Calculated results with some random noise added

compound	space group	case	theory	remark	transition level (6+/4+) below E<sub>c</sub> [eV]
rutile GeO2	P42/mnm	F on O's site next to N on O's site	approximate HSE06	F_O–N_O(+6) may not be converged; F_O–N_O(+4) may not be converged; the host may rearrange around F_O–N_O(+6)	3.6